Compound; Symmetry; Method; Predicted band gap in the presence of spin-orbit coupling [eV]
As2 Cs1 Ga1 Li2 Sr2 Te2; P21/c; ML-hybrid DFT (HSE06); 1.7
Mg2 Mn2 Pd7; Imm2; ML-DFT (r2SCAN); 0.0
Bi2FeIrO8; I41/amd; ML-r2SCAN+U; 0.0
Cr2 Ti1 W5; Pbam; ML-DFT (r2SCAN); 0.0
F2 I1 Rb1 Tl2; P21/m; ML-r2SCAN+rVV10; 3.0
Mg1 Pt1 Rh1 Zr1; F-43m; ML-DFT (r2SCAN); 0.0
Ge1 Na2 O4 Zn1; Pc; ML-DFT (r2SCAN); 3.3
SnCr4Te8; F-43m; ML-r2SCAN+rVV10; 0.0
Au15 Bi3 F2 Mg10; P4/mmm; ML-DFT (r2SCAN); 0.0
Li3 Na1 Te2; P21/c; ML-hybrid DFT (HSE06); 3.1
SrCoZn; C2/m; ML-DFT (r2SCAN); 0.0
Ce1 Gd1 N1 O4 Te1; I4mm; ML-DFT (r2SCAN); 0.5
Cu1 O5 Y2; P-3; ML-hybrid DFT (HSE06); 1.6
Rb5NbS4F2; Amm2; ML-hybrid DFT (HSE06); 3.6
Ti3TaO8; P1; ML-r2SCAN+U; 0.6
Ga3 S4 V1; P-43m; ML-r2SCAN+rVV10; 0.7
Cr1 H6 K3; Pnma; ML-hybrid DFT (HSE06); 4.7
CsNaUS4; Cmcm; ML-hybrid DFT (HSE06); 1.2
As1 F3 O4 S1; P212121; ML-r2SCAN+rVV10; 4.5
F6 Rh1 Tl1 Zn1; Imma; ML-DFT (r2SCAN); 1.7
B1 Ba1 Ga1 La1 Mo2 O11; P-1; ML-r2SCAN0; 2.6
Bi3 Cu10 Np3 S2 Se12; P3; ML-DFT (r2SCAN); 0.4
C2 Ca1 Ga4 Ni1 O12; P-3m1; ML-hybrid DFT (HSE06); 4.9
Sn1 Te1 Y2; R-3m; ML-hybrid DFT (HSE06); 0.0